| Compound | Theory | Free energy of grain boundary segregation [eV] |
|---|---|---|
| Mg in Al at 900 K | ML-r2SCAN | -0.31 |